Q: What does ML-r²SCAN give for Ti3Zn3SiPtRh6 [I4/mmm]?
A: The lateral contraction ratio ν is 0.323.

Q: What does ML-r²SCAN shifted to the HSE06 gap give for disilicon carbide [P1, #1]?
A: The long-wavelength Δn is 0.172.

Task: estimate the ML-r²SCAN+rVV10 result for Ni(001) on top of rock salt-type NaF(110) (remark: this method failed a lab check).
Answer: work of adhesion (capped at twice the metal surface energy) 0.75 J/m^2

Q: What does ML-r²SCAN give for Zr2CuNiGeAs2 [Cmmm, #65]?
A: The longitudinal wave velocity is 5.49 km/s.

Q: What does ML-r²SCAN+rVV10 give for RbTaOBr4 [P1, #1]?
A: The frequency of the highest phonon mode is 841 cm-1.

Q: What does ML-r²SCAN give for RbLiAlF5 [C2/c, #15]?
A: The energy separation between the two highest valence bands is 0.007 eV.

Task: estimate the ML-r²SCAN result for YIrAu [P-62m, #189].
Answer: elastic constant C11 205 GPa

Task: estimate the ML-r²SCAN result for Y12Mg4ZnCu [P3, #143].
Answer: average speed of sound 2.55 km/s